{"compound": "cadmium monosulfide", "space_group": "R3m, rhombohedral", "system": "(11-20) facet, from the bulk band edges", "method": "ML-HSE06", "ionization energy [eV]": 6.7}